Neural-network predictions for real and hypothetical materials:

ML-r2SCAN with HSE06 band edges run on O3SiSr in P-1, point defect N(Si) (remark: further charges may be stable) finished: transition level above valence band (+1/0) = 2.05 eV
ML-r2SCAN with HSE06 band edges run on MgSn(LaO3)2 in R-3, I on O's site (remark: further charges may be stable) finished: transition level above valence band (+1/0) = 4.78 eV
ML-HSE run on orthorhombic perovskite BiInO3 in Pna21, point defect Pt(O) (remark: further charges may be stable) finished: transition level above valence band (+1/0) = 1.72 eV
ML-HSE run on GeLi2O3 in Cmc21, point defect Sb(Ge) (remark: further charges may be stable) finished: transition level above valence band (+1/0) = 3.38 eV
ML-r2SCAN+rVV10 with HSE06 band edges run on In6Se7 in P21/m, point defect Cl(Se) (remark: further charges may be stable) finished: transition level above valence band (+1/0) = 0.29 eV
ML-HSE run on YAgMgF6 in P42nm, V on Y's site (remark: further charges may be stable) finished: transition level above valence band (+1/0) = 1.22 eV
ML-r2SCAN with HSE06 band edges run on Cu4Er2LuS7Tl in P-1, point defect Lu(i) (remark: further charges may be stable; 4f levels left out) finished: transition level above valence band (+1/0) = 2.18 eV
ML-r2SCAN with HSE06 band edges run on Hg2S3Zn in Cmc21, point defect H(i) (remark: further charges may be stable) finished: transition level above valence band (+1/0) = 1.26 eV
ML-HSE run on BN in P63mc, point defect H(i) (remark: further charges may be stable) finished: transition level above valence band (+1/0) = 3.70 eV
ML-DD-RSH-CAM run on Al3As6Cs2KZn3 in I-4, point defect Va(As) (remark: further charges may be stable) finished: transition level above valence band (+1/0) = 1.20 eV
ML-r2SCAN with HSE06 band edges run on Al4O17P3SbSr2 in I4/m, point defect Va(O) (remark: further charges may be stable) finished: transition level above valence band (+1/0) = 2.40 eV
ML-HSE run on InO3Y in P63cm, point defect F(O) (remark: further charges may be stable) finished: transition level above valence band (+1/0) = 3.54 eV